Rough figures, taken from calculations and perturbed at random

{"compound": "In0.5Ga0.5As, with In and Ga in alternate (001) planes (the real alloy is mostly random)", "system": "Te_As + V_As complex, q = +2", "method": "approximate r2SCAN", "remark": "The guest and the vacancy have formal charges of one sign, so they may repel, and be kept together only by the definition; In r2SCAN, at the highest saddle, a mostly filled level lies 0.22 eV above the host's conduction edge, so with that method's gap the defect may not hold this charge there", "energy barrier for diffusion (excluding formation) (within the (0 0 1) plane) [eV]": 2.24}
{"compound": "BN", "space_group": "F-43m", "system": "+2 state of interstitial Mg, zinc-blende", "method": "approximate r2SCAN", "diffusion barrier (in all three dimensions) [eV]": 1.6}
{"compound": "InGaZnO4", "space_group": "P2/m", "system": "W_In-V_Ga pair, an ordered alloy", "method": "approximate HSE06", "remark": "W_In–v_Ga can rearrange into a lower defect; v_Ga can rearrange into a lower defect", "binding energy when E_F lies at the conduction band's bottom [eV]": 1.92}
{"compound": "m-ZrO2", "system": "one F atom in an interstitial position adjacent to Hf occupying one Zr site", "method": "approximate HSE06", "remark": "Hf_Zr–F_i can rearrange into a lower defect; the host may rearrange around F_i(0); F_i can rearrange into a lower defect", "binding energy of the 0 complex [eV]": -0.29}
{"compound": "wurtzite GaN", "system": "Ca_Ga-P_N pair", "method": "approximate HSE06", "remark": "Ca_Ga–P_N(+5) can rearrange into a lower defect; Ca_Ga–P_N(+5) may not be converged; Ca_Ga–P_N can rearrange into a lower defect", "+5/+1 level relative to the VBM [eV]": 0.13}
{"compound": "MgO", "space_group": "Fm-3m", "system": "Al on Mg's site next to Li on Mg's site", "method": "approximate HSE06", "binding energy for E_F pinned at mid-gap [eV]": 0.38}
{"compound": "diamond", "system": "substitutional Ge on the C sublattice paired with Sn at a C site", "method": "approximate HSE06", "remark": "Ge_C–Sn_C(+2) may not be converged", "defect-pair binding energy for Ge_C(0) + Sn_C(0) + 2 h⁺ → Ge_C–Sn_C(+2) [eV]": -2}
{"compound": "litharge-type SnO", "system": "single O vacancy paired with substitutional Na on the Sn site at nearest-neighbour distance", "method": "approximate HSE06", "binding energy for all-neutral constituents [eV]": 0.7}